# Approximate values from a learned model

With ML-r2SCAN+rVV10, we obtain for In0.63Si0.21Nb0.14Ta0.02O1.765 glass (remark: a learned potential made the glass) a Young's modulus of elasticity of 94 GPa.
With ML-r2SCAN, we obtain for glassy Y0.68Ga0.19Co0.13 (remark: a learned potential made the glass; the modulus is about 15% above a fully relaxed glass's) a Young's modulus of elasticity of 47.0 GPa.
Calculations on amorphous Al79Si21 oxynitride with 46% N with ML-r2SCAN+rVV10 (remark: a learned potential made the glass) yield a Young's modulus of elasticity of 193 GPa.
Calculations on silicon yttrium oxynitride glass (Y/(Si+Y) = 0.13, N/(N+O) = 0.06) with ML-r2SCAN+rVV10 (remark: a learned potential made the glass) yield a Young's modulus of elasticity of 77 GPa.
Calculations on Si0.49K0.29Hf0.16Na0.06O1.475 glass with ML-r2SCAN+rVV10 (remark: a learned potential made the glass) yield a Young's modulus of elasticity of 49.3 GPa.
Calculations on As0.36Sb0.33Se0.31 glass with ML-r2SCAN+rVV10 (remark: a learned potential made the glass) yield a Young's modulus of elasticity of 24.2 GPa.
Calculations on amorphous Si52Se48 with ML-r2SCAN+rVV10 (remark: a learned potential made the glass) yield a Young's modulus of elasticity of 32.4 GPa.
With ML-r2SCAN+rVV10, we obtain for Ta0.45Ge0.32Zr0.23O2.225 glass (remark: a learned potential made the glass) a Young's modulus of elasticity of 85 GPa.